Q: What does ML-r2SCAN+rVV10 give for the magnesium barium selenide MgBaSe2 (space group P-4m2)?
A: The isotopically pure average lattice thermal conductivity at room temperature (r2SCAN, BTE) is 3.7 W/(m K).

Task: estimate the ML-r2SCAN+rVV10 result for the rubidium cerium uranium selenide Rb3Ce2USe6 (space group C2/m) (temperature: 300).
Answer: isotopically pure average lattice thermal conductivity at room temperature (r2SCAN, BTE) 2.67 W/(m K)

Q: What does ML-DFT (r2SCAN) give for SmGd3Bi12O24 (space group P-1)?
A: The isotopically pure average lattice thermal conductivity at room temperature (r2SCAN, BTE) is 1.31 W/(m K).

Q: What does ML-DFT (r2SCAN) give for KGeNbO5 (space group Pna21) (absolute temperature 300 K)?
A: The isotopically pure lattice thermal conductivity is 1.59 W/(m K).

Q: What does ML-DFT (r2SCAN) give for Y3Sc2Al3O12 (space group Ia-3d) (at 300 K)?
A: The isotopically pure lattice thermal conductivity is 6.5 W/(m K).

Task: estimate the ML-r2SCAN+rVV10 result for the cesium potassium silver phosphide CsKAgP (space group P21/m) (temperature: 300).
Answer: isotopically pure average lattice thermal conductivity at room temperature (r2SCAN, BTE) 0.99 W/(m K)

Q: What does ML-DFT (r2SCAN) give for La2ScRhO6 (space group I-4) (at 300 K)?
A: The isotopically pure lattice thermal conductivity is 4.3 W/(m K).

Task: estimate the ML-DFT (r2SCAN) result for the thallium indium cobalt selenide TlInCoSe4 (space group P-1).
Answer: isotopically pure average lattice thermal conductivity at room temperature (r2SCAN, BTE) 0.57 W/(m K)

Q: What does ML-DFT (r2SCAN) give for Mg2CdNiP4O14 (space group P21)?
A: The isotopically pure average lattice thermal conductivity at room temperature (r2SCAN, BTE) is 2.40 W/(m K).

Task: estimate the ML-DFT (r2SCAN) result for BaO (barium oxide) (space group Fm-3m) (temperature: 300).
Answer: isotopically pure average lattice thermal conductivity at room temperature (r2SCAN, BTE) 4.1 W/(m K)

Q: What does ML-DFT (r2SCAN) give for AuTlTeSe (space group I212121) (temperature: 300)?
A: The isotopically pure average lattice thermal conductivity at room temperature (r2SCAN, BTE) is 0.39 W/(m K).

Q: What does ML-r2SCAN+rVV10 give for the osmium mercury chloride OsHgCl2 (space group P-3m1) (temperature: 300)?
A: The isotopically pure average lattice thermal conductivity at room temperature (r2SCAN, BTE) is 2.95 W/(m K).

Q: What does ML-DFT (r2SCAN) give for EuH2 (europium(II) hydride) (space group Pnma)?
A: The isotopically pure average lattice thermal conductivity at room temperature (r2SCAN, BTE) is 8.1 W/(m K).

Q: What does ML-DFT (r2SCAN) give for Na2Si2O5 (sodium disilicate) (space group I-4c2) (absolute temperature 300 K)?
A: The isotopically pure lattice thermal conductivity is 3.4 W/(m K).

Q: What does ML-r2SCAN+rVV10 give for SbAsSe3 (space group C2/m) (temperature: 300)?
A: The isotopically pure average lattice thermal conductivity at room temperature (r2SCAN, BTE) is 1.20 W/(m K).

Q: What does ML-r2SCAN+rVV10 give for the platinum indium selenide PtIn2Se5 (space group C2/c) (absolute temperature 300 K)?
A: The isotopically pure lattice thermal conductivity is 1.76 W/(m K).

Q: What does ML-r2SCAN+rVV10 give for Bi2TeS2 (space group P321)?
A: The isotopically pure average lattice thermal conductivity at room temperature (r2SCAN, BTE) is 1.29 W/(m K).

Q: What does ML-DFT (r2SCAN) give for NaSnP2S6 (space group P-1) (at 300 K)?
A: The isotopically pure lattice thermal conductivity is 0.69 W/(m K).

Q: What does ML-DFT (r2SCAN) give for YScO3 (yttrium scandate) (space group C2/m) (absolute temperature 300 K)?
A: The isotopically pure lattice thermal conductivity is 9.9 W/(m K).

Q: What does ML-DFT (r2SCAN) give for MgSiSb2 (space group Pna21) (absolute temperature 300 K)?
A: The isotopically pure lattice thermal conductivity is 9.5 W/(m K).

Task: estimate the ML-DFT (r2SCAN) result for Sr3Sn6O12N2 (space group P21/m) (at 300 K).
Answer: isotopically pure lattice thermal conductivity 2.54 W/(m K)

Q: What does ML-r2SCAN+rVV10 give for Mg2Cd9GeTe10Se2 (space group R3m) (temperature: 300)?
A: The isotopically pure average lattice thermal conductivity at room temperature (r2SCAN, BTE) is 1.44 W/(m K).

Task: estimate the ML-DFT (r2SCAN) result for Pr2Sn2O7 (space group Fd-3m).
Answer: isotopically pure average lattice thermal conductivity at room temperature (r2SCAN, BTE) 6.4 W/(m K)

Q: What does ML-DFT (r2SCAN) give for the yttrium chromium protactinium oxide YCrPaO6 (space group P312) (temperature: 300)?
A: The isotopically pure average lattice thermal conductivity at room temperature (r2SCAN, BTE) is 4.7 W/(m K).

Task: estimate the ML-DFT (r2SCAN) result for the silver magnesium tin telluride Ag2MgSnTe4 (space group I-4).
Answer: isotopically pure average lattice thermal conductivity at room temperature (r2SCAN, BTE) 1.22 W/(m K)

Q: What does ML-DFT (r2SCAN) give for YP5 (yttrium pentaphosphide) (space group P21/m) (absolute temperature 300 K)?
A: The isotopically pure lattice thermal conductivity is 8.6 W/(m K).

Task: estimate the ML-r2SCAN+rVV10 result for the barium yttrium sulfide Ba2Y2S5 (space group P21/m).
Answer: isotopically pure average lattice thermal conductivity at room temperature (r2SCAN, BTE) 2.70 W/(m K)

Task: estimate the ML-DFT (r2SCAN) result for Y2O2(CN2) (space group Fmmm) (at 300 K).
Answer: isotopically pure lattice thermal conductivity 9.4 W/(m K)

Task: estimate the ML-DFT (r2SCAN) result for NbON (niobium oxynitride) (space group P21/c) (absolute temperature 300 K).
Answer: isotopically pure lattice thermal conductivity 20.8 W/(m K)

Task: estimate the ML-r2SCAN+rVV10 result for LiScZrS4 (space group Pc).
Answer: isotopically pure average lattice thermal conductivity at room temperature (r2SCAN, BTE) 3.5 W/(m K)

Q: What does ML-DFT (r2SCAN) give for the calcium gold phosphide Ca2AuP (space group R-3m) (temperature: 300)?
A: The isotopically pure average lattice thermal conductivity at room temperature (r2SCAN, BTE) is 1.77 W/(m K).

Task: estimate the ML-r2SCAN+rVV10 result for the mercury magnesium beryllium telluride Hg2Mg2BeTe5 (space group I-4m2).
Answer: isotopically pure average lattice thermal conductivity at room temperature (r2SCAN, BTE) 1.13 W/(m K)